These calculated values have been blurred a little, so none is exact

At the approximate HSE06 level, an empty O lattice site directly beside the Y-on-Zr substitution in monoclinic ZrO2 shows a (0/-1) level measured from the valence band maximum of 5.1 eV. According to approximate r2SCAN, Ru on interstitial sites carrying total charge +1 in SnO (tetragonal, unpaired electrons: 1) (remark: The search reached its limit of time before it had tried every likely hop, so a lower path is likelier than usual) has a migration barrier (within the (0 0 1) plane) of 0.62 eV. At the approximate r2SCAN level, interstitially diffusing Ag, q = +1 in zinc-blende AlAs shows a hopping barrier for long-range diffusion (in all three dimensions) of 0.19 eV. At the approximate HSE06 level, fluorine replacing an oxygen atom in cubic Sc2O3 shows an energy of the +1/0 transition above the valence band top of 5.22 eV. According to approximate HSE06, the Al_Si-Si_N complex in β-Si3N4 (remark: Al_Si–Si_N(+4) may not be converged) has a location of ε(+4/+2) above the valence band edge of 0.24 eV. According to approximate HSE06, a single Si atom replacing Hf adjacent to the Ti_Hf substitutional defect in monoclinic HfO2 [P21/c] has a binding energy (positive if they attract) (Si_Hf(0) + Ti_Hf(-1) → Si_Hf–Ti_Hf(-1)) of 0.05 eV. According to approximate hybrid DFT (HSE06), the complex formed by F replacing C and vanadium replacing Si in 4H-carborundum (remark: F_C–vanadium_Si(+4) may not be converged) has a transition level above valence band (+4/+3) of -0.18 eV. At the approximate HSE06 level, the nearest-neighbour configuration of the O monovacancy and La at a site normally held by Hf in HfZrO4 [Pc] (an ordered alloy) shows a transition level above valence band (+2/+1) of 0.05 eV. According to approximate HSE06, zinc at a gallium site beside germanium on the gallium site in monoclinic Ga2O3 has a transition level for +1/0 relative to the VBM of 0.89 eV. At the approximate HSE06 level, S on N's site next to Sn on Ga's site in wurtzite GaN (remark: at or just beyond a band edge in HSE06) shows a thermodynamic charge transition level (+1/0) from the valence band of 3.39 eV. At the approximate HSE06 level, Ge at a site normally held by Al in the first coordination shell of Hf at a site normally held by Al in wurtzite AlN [P63mc] shows a binding energy of the pair in charge state +2 of -0.77 eV. At the approximate HSE06 level, a vacant Si site beside a C atom occupying a Si site in diamond cubic Si [Fd-3m] shows a neutral complex dissociation energy of 0.56 eV. According to approximate HSE06, substitutional Si on the Al site directly beside substitutional C on the O site in sapphire (Al2O3) has a position of the +1/0 level above the VBM of 3.34 eV. According to approximate r2SCAN, Mn(i)(+2) in rutile SnO2 (unpaired electrons: 5) has a migration barrier (along [0 0 1]) of 0.07 eV. At the approximate HSE06 level, the Mg_Si-V_O complex in alpha-quartz SiO2 [P3221] (remark: the host may rearrange around Mg_Si(0)) shows a charge-neutral pair binding energy of 5.89 eV. At the approximate HSE06 level, the 1NN complex of O substituting for C with one Al atom in place of a host C atom in cubic diamond (C) shows a binding energy (positive if they attract) (Fermi level at the valence band's top) of 3.94 eV.